Q: What does ML-r2SCAN give for non-crystalline Ge-Al-O-N (cation ratio Ge:Al = 88:12, N/(N+O) = 0.36) (remark: a learned potential made the glass)?
A: The estimated band gap including tail states is 2.65 eV.

Task: estimate the ML-r2SCAN result for non-crystalline SiScLaAlOx (Si:Sc:La:Al = 44:25:24:7) (remark: a learned potential made the glass).
Answer: estimated band gap including tail states 4.43 eV

Q: What does ML-r2SCAN give for non-crystalline SiAlTiOx (Si:Al:Ti = 51:26:23) (remark: a learned potential made the glass)?
A: The estimated band gap including tail states is 3.11 eV.

Task: estimate the ML-r2SCAN result for non-crystalline Si-Sc-O-N (cation ratio Si:Sc = 79:21, N/(N+O) = 0.37) (remark: a learned potential made the glass).
Answer: estimated band gap including tail states 3.14 eV